These calculated values have been blurred a little, so none is exact

Within approximate HSE06, a germanium atom occupying an aluminum site paired with lanthanum replacing an aluminum atom in α-Al2O3 (remark: some electrons of Ge_Al–La_Al(-3) may be the host's own) is found to have a -1/-3 thermodynamic level below the CBM of 0.84 eV.